Estimated by a model fitted to DFT

When δ-Ni2Si(100) on tetragonal Pd4S(001) is calculated with ML-estimated r²SCAN+rVV10, the work of separation (WoS) is 4.1 J/m^2.

When hexagonal HfB2(10-11) on CsCl-type TbZn(110) is calculated with ML-estimated r²SCAN+rVV10, the work of separation (WoS) is 2.9 J/m^2.

We ran ML-estimated r²SCAN+rVV10 on rhombohedral Y2C(10-14) on rock-salt KI(110) (remark: this method failed a lab check: work of separation) and found that its work of separation (WoS) is 0.4 J/m^2.

We ran ML-estimated r²SCAN+rVV10 on B2 TiRe(111) on fluorite-type PrH2(111) and found that its work of separation (WoS) is 2.8 J/m^2.

When β-Mo2N(001) on bcc V(100) is calculated with ML-estimated r²SCAN+rVV10, the work of separation (WoS) is 6.1 J/m^2.

We ran ML-estimated r²SCAN+rVV10 on bcc Nb(110) on tetragonal SrWO4(001) (remark: this method failed a lab check: work of separation) and found that its work of separation (WoS) is 1.6 J/m^2.

We ran ML-estimated r²SCAN+rVV10 on TiSi2(010) (Cmcm) on tetragonal CaMoO4(001) (remark: this method failed a lab check: work of separation) and found that its work of separation (WoS) is 1.8 J/m^2.

We ran ML-estimated r²SCAN+rVV10 on Pnma MoO3(100) on P21/c NdSe2(100) and found that its work of separation (WoS) is 0.6 J/m^2.

We ran ML-estimated r²SCAN+rVV10 on rhombohedral RbSmO2(0001) on matlockite-type PbBrF(001) and found that its work of separation (WoS) is 0.2 J/m^2.

We ran ML-estimated r²SCAN+rVV10 on Pm-3m BaSnO3(100) on I-4 ZnIn2Se4(100) and found that its work of separation (WoS) is 0.3 J/m^2.

We ran ML-estimated r²SCAN+rVV10 on cubic Si(100) on monoclinic CaGa4O7(110) and found that its work of separation (WoS) is 2.5 J/m^2.

We ran ML-estimated r²SCAN+rVV10 on cubic Tl2PtCl6(110) on trigonal SiO2(01-11) and found that its work of separation (WoS) is 0.3 J/m^2.

When Pbcn FeAl3Si2(110) on P6422 TaSi2(0001) is calculated with ML-estimated r²SCAN+rVV10, the work of separation (WoS) is 3.2 J/m^2.

When hexagonal CuS(0001) on hexagonal La(0001) is calculated with ML-estimated r²SCAN+rVV10, the work of separation (WoS) is 4.4 J/m^2.

When P63/mmc Zn(0001) on P212121 Ag2GeO3(001) is calculated with ML-estimated r²SCAN+rVV10 (remark: this method failed a lab check: work of separation), the work of separation (WoS) is 1.8 J/m^2.

We ran ML-estimated r²SCAN+rVV10 on Co(0001) on a CoSi(110) (FeSi structure) substrate (remark: this method has passed no lab check, and failed one on pairs that react) and found that its interfacial cleavage energy is 3.6 J/m^2.

We ran ML-estimated r²SCAN+rVV10 on fcc Cu(110) on orthorhombic Co2Si(001) and found that its work of separation (WoS) is 4.4 J/m^2.

We ran ML-estimated r²SCAN+rVV10 on R-3m KLaO2(10-14) on Pnma CuSbS2(001) and found that its work of separation (WoS) is 0.6 J/m^2.

When orthorhombic MgTi2O5(110) on tetragonal Ba2OTe(001) is calculated with ML-estimated r²SCAN+rVV10, the work of separation (WoS) is 0.8 J/m^2.

We ran ML-estimated r²SCAN+rVV10 on TiO2(101) (I41/amd) on rhombohedral KBrO3(11-20) and found that its work of separation (WoS) is 0.6 J/m^2.

We ran ML-estimated r²SCAN+rVV10 on orthorhombic TiGe2(010) on rhombohedral NiBr2(0001) (remark: this method failed a lab check: work of separation) and found that its work of separation (WoS) is 0.3 J/m^2.

When P21212 Pd7Se4(110) on P63/mmc Mg(10-10) is calculated with ML-estimated r²SCAN+rVV10, the work of separation (WoS) is 2.7 J/m^2.

When TiO2(110) (P42/mnm) on cubic TbNiSb(110) is calculated with ML-estimated r²SCAN+rVV10, the work of separation (WoS) is 1.7 J/m^2.

We ran ML-estimated r²SCAN+rVV10 on Pm-3m FeNi3(110) on Fm-3m VH2(110) and found that its work of separation (WoS) is 3.8 J/m^2.

We ran ML-estimated r²SCAN+rVV10 on CuAu(101) on TiSi(110) (FeB structure) (remark: this method has passed no lab check, and failed one on pairs that react) and found that its interfacial cleavage energy is 2.4 J/m^2.

We ran ML-estimated r²SCAN+rVV10 on Ba(110) on a LiYF4(112) (scheelite structure) substrate (remark: this method failed a lab check: a work of adhesion's change between two substrates) and found that its interfacial cleavage energy is 0.5 J/m^2.

We ran ML-estimated r²SCAN+rVV10 on Pm-3m LaPd3(111) on Fm-3m Rb2TeCl6(100) (remark: this method failed a lab check: work of separation) and found that its work of separation (WoS) is 0.4 J/m^2.

We ran ML-estimated r²SCAN+rVV10 on Cmcm NiB(111) on Fm-3m Li2Te(111) (remark: this method failed a lab check: work of separation) and found that its work of separation (WoS) is 0.6 J/m^2.

When cubic Li3Sb(110) on cubic AlP(110) is calculated with ML-estimated r²SCAN+rVV10, the work of separation (WoS) is 0.9 J/m^2.

When WC-type MoP(10-10) on tetragonal Mn2Au(110) is calculated with ML-estimated r²SCAN+rVV10, the work of separation (WoS) is 2.8 J/m^2.

When cubic LaRu2(110) on trigonal Nd2O2Se(01-11) is calculated with ML-estimated r²SCAN+rVV10 (remark: this method failed a lab check: work of separation), the work of separation (WoS) is 1.6 J/m^2.

When orthorhombic YAlO3(001) on tetragonal TlAlF4(001) is calculated with ML-estimated r²SCAN+rVV10, the work of separation (WoS) is 0.4 J/m^2.